ML-r²SCAN predicts that a neutral Ni vacancy (V_Ni) in Au₇Ni₃ in C2/m (Ni-rich growth conditions) has a defect formation enthalpy ΔHf of 0.24 eV.
ML-r2SCAN+rVV10 gives bilayer Ni2SbSe2 (remark: this method failed a lab check) a work of adhesion (Wad) of 0.492 J m⁻².
ML-r2SCAN with hybrid band edges gives the amorphous La₀.₇Nb₀.₃O₁.₈/gallium nitride interface (remark: a learned potential made the glass; this method failed a lab check) a conduction band offset ΔEc (positive if lower in GaN) of 1.59 eV.
ML-r2SCAN+rVV10 predicts that bcc tungsten(110) deposited on tetragonal MnPd(110) (remark: this method failed a lab check) has an ideal work of separation (W_sep) of 4.16 J m⁻².
ML-r2SCAN+rVV10 gives the (11-3) surface of C15H10Cl2O in P-1 a surface energy of 0.11 J m⁻².
ML-r²SCAN gives Ba₂LaMg₂Ge₂O₁₂Sb in Ibca an elastic shear modulus of 59 GPa.
ML-r2SCAN+rVV10 gives the (001) surface of Be₂SrAsP in I4mm a surface energy of 0.89 J m⁻².
ML-r2SCAN+rVV10 with HSE06 band edges predicts that the hexagonal zinc oxide (112̄0)/orthorhombic arsenic triselenide (100) heterojunction has a valence band offset ΔEv (positive if lower in As₂Se₃) of -1.14 eV.
ML-r²SCAN gives CoZn13 on InGaAs2(110) an interfacial energy of 0.70 J m⁻².
ML-HSE06 gives Na5BS4 in Pmmn an estimated E_gap of 3.74 eV.
ML-r2SCAN+U predicts that NbMnO₃ in Cm has a hole effective mass mh* of 2.99 m_e.
ML-r2SCAN+rVV10 gives lorandite (TlAsS₂) an elastic shear modulus of 9.8 GPa.
an ML model of a learned potential predicts that amorphous Ga₀.₁₁Ge₀.₁₆As₀.₃₉S₀.₃₄ has a volumetric mass density of 3.93 g/cc.
ML-r2SCAN+U gives FeGdRa₂O₆ in P6/mmm (evaluated at temperature T = 300 K) a phonon thermal conductivity of the isotopically pure crystal of 3.8 W/(m·K).
ML-r2SCAN+rVV10 gives amorphous Si₀.₁₆Sb₀.₁₄Se₀.₇ (remark: a learned potential made the glass) a volumetric mass density of 4.14 g/cc.
ML-RPBE predicts that the (201̄) surface of PdPtCe in C2/m has a CO adsorption energy (RPBE) of -0.90 eV.
ML-HSE06 predicts that AlNa₄Se₃ in C2/m has an estimated E_gap of 2.84 eV.
ML-r2SCAN with HSE06 band edges predicts that iridium ditelluride on a silicon(100) substrate, with segregated Er (remark: this method failed a lab check; 4f levels left out) has a barrier height ΦBn of 0.39 eV.
ML-r2SCAN+rVV10 with HSE06 band edges predicts that the kesterite CZTS(100)/tetragonal AlGaAs₂(001) [zincblende (100)] heterojunction has a valence band offset ΔEv (positive if lower in AlGaAs₂) of -0.63 eV.
ML-r²SCAN gives the (010) surface of La2CuSe in Cmcm an E_vac − EF of 2.67 eV.
ML-HSE06 predicts that Nd₄GeO₈ in Pnma has a formation energy from the elements of -3.13 eV/atom.
ML-r²SCAN predicts that Zn₃ZrCa₂ in Cmmm has a plasma energy of 3.35 eV.
ML-r²SCAN gives the (101̄) surface of Ga₂RaO₄ in P2₁ a NH₃ adsorption energy (r2SCAN) of -1.24 eV.
ML-r2SCAN+rVV10 gives C₁₂H₁₅Br₂IO₂S in Cc a me* of 6.6 m_e.